Surrogate-model predictions

Task: estimate the ML-r²SCAN+rVV10 result for I4/mcm Zr2Ni(101) on Fm-3m SnF3(110) (remark: this method failed a lab check: work of separation).
Answer: work of separation 2.88 J m⁻²

Q: What does ML-r²SCAN+rVV10 give for MgSe(100) grown on KCl(100)?
A: The work of separation is 0.25 J m⁻².

Q: What does ML-r²SCAN+rVV10 give for Fm-3m TaC(100) on Fm-3m LaP(100) (remark: this method failed a lab check: work of separation)?
A: The work of separation is 1.13 J m⁻².

Task: estimate the ML-r²SCAN+rVV10 result for NdGa2(10-11) grown on Dy(10-10).
Answer: work of separation 2.25 J m⁻²

Task: estimate the ML-r²SCAN+rVV10 result for R-3c AlF3(01-12) on P-3m1 Rb2PtC2(11-20).
Answer: work of separation 0.55 J m⁻²

Task: estimate the ML-r²SCAN+rVV10 result for Fd-3m SrPd2(110) on Fd-3m ZrMo2(110).
Answer: work of separation 4.04 J m⁻²

Q: What does ML-r²SCAN+rVV10 give for ZrSi(001) grown on Ag2ZnSiO4(010) (remark: this method failed a lab check: work of separation)?
A: The work of separation is 2.17 J m⁻².

Task: estimate the ML-r²SCAN+rVV10 result for NdCd(111) grown on BaCO3(100) (remark: this method failed a lab check: work of separation).
Answer: work of separation 1.1 J m⁻²

Q: What does ML-r²SCAN+rVV10 give for IrGe(001) grown on KCl(100) (remark: this method failed a lab check: work of separation)?
A: The work of separation is 0.37 J m⁻².

Task: estimate the ML-r²SCAN+rVV10 result for YMg(100) grown on AlTi4N3(0001).
Answer: work of separation 2.94 J m⁻²

Task: estimate the ML-r²SCAN+rVV10 result for Fm-3m LaH2(111) on Fd-3m NdMg2(111).
Answer: work of separation 1.29 J m⁻²

Q: What does ML-r²SCAN+rVV10 give for NiSb(10-10) grown on IrSi(101)?
A: The work of separation is 1.63 J m⁻².

Task: estimate the ML-r²SCAN+rVV10 result for Mo(110) grown on Ca4As2O(101) (remark: this method failed a lab check: work of separation).
Answer: work of separation 1.94 J m⁻²

Task: estimate the ML-r²SCAN+rVV10 result for the TiN(001)/cuprite-structured Cu2O(111) interface (remark: this method failed a lab check: a work of adhesion's change between two substrates).
Answer: work of separation 1.47 J m⁻²

Task: estimate the ML-r²SCAN+rVV10 result for I-42d MgGeAs2(110) on Fm-3m Na2O(111).
Answer: work of separation 0.29 J m⁻²

Task: estimate the ML-r²SCAN+rVV10 result for P63/mmc GaS(0001) on Fm-3m SnF3(111).
Answer: work of separation 0.15 J m⁻²

Task: estimate the ML-r²SCAN+rVV10 result for YPt3(111) grown on Al5C3N(0001) (remark: this method failed a lab check: work of separation).
Answer: work of separation 1.73 J m⁻²

Task: estimate the ML-r²SCAN+rVV10 result for NdCd(100) grown on MgTe(10-10) (remark: this method failed a lab check: work of separation).
Answer: work of separation 1.08 J m⁻²

Task: estimate the ML-r²SCAN+rVV10 result for TaP(001) grown on TaAs(001).
Answer: work of separation 6.53 J m⁻²

Task: estimate the ML-r²SCAN+rVV10 result for Co2FeAl(111) grown on Pd2Ge(10-10).
Answer: work of separation 3.77 J m⁻²

Q: What does ML-r²SCAN+rVV10 give for MgCu2(111) grown on BaF2(110) (remark: this method failed a lab check: work of separation)?
A: The work of separation is 1.06 J m⁻².

Task: estimate the ML-r²SCAN+rVV10 result for CoAl(110) on TiO2(100) (rutile structure) (remark: this method failed a lab check: a work of adhesion's change between two substrates).
Answer: work of separation 1.25 J m⁻²

Task: estimate the ML-r²SCAN+rVV10 result for Ag(100) grown on SrGa4(112).
Answer: work of separation 1.6 J m⁻²

Q: What does ML-r²SCAN+rVV10 give for TiAl(101) grown on Pd4S(100)?
A: The work of separation is 4.68 J m⁻².